Estimates for ideal, clean interfaces

## orthorhombic Nb5B6 (010) on a chalcopyrite ZnSnSb2 (100) substrate
ML-estimated r²SCAN+rVV10 results
remark: this method failed a lab check: work of separation
ideal work of separation (W_sep): 2.62 J/m^2

## Ruddlesden-Popper Ca3Ti2O7 (100) on a perovskite KMgH3 (100) substrate
ML-estimated r²SCAN+rVV10 results
ideal work of separation (W_sep): 0.47 J/m^2